Approximate values: calculated results with some random noise added.

Approximate HSE06 with spin–orbit coupling predicts the valence band offset Ev(In0.5625Ga0.4375P) − Ev(In0.4375Al0.5625As) for In0.5625Ga0.4375P/In0.4375Al0.5625As on InP(001) to be 0.09 eV.
Based on approximate HSE06, the E_bind (neutral defects, > 0 is attractive) for Be on Al's site next to a vacancy of N in wurtzite AlN (P63mc) is estimated at about 5.0 eV.
The entry for a germanium selenide/tin disulfide heterobilayer (remark: unreliable, as it has next to no gap; this method failed a lab check: barrier for holes) records the approximate r2SCAN+rVV10 with HSE06 band edges valence band offset Ev(SnS2) − Ev(GeSe) as about -1.62 eV.
Checked the approximate HSE06 with spin–orbit coupling impurity segregation energy from the bulk for Se for Si in the film (site 1, with 3 Ti and 3 Si as neighbours) at a contact of amorphous Ti0.50Si0.50 on Si, sample 13 and got -2.1 eV.
The short answer is that the approximate HSE06 energy at the top of the highest solute-atom jump for Ni migration by the vacancy mechanism in ZnO (P63mc, wurtzite, on Zn's site, paired with a vacancy of Zn, charge -2, unpaired electrons: 2) is about 1.0 eV.
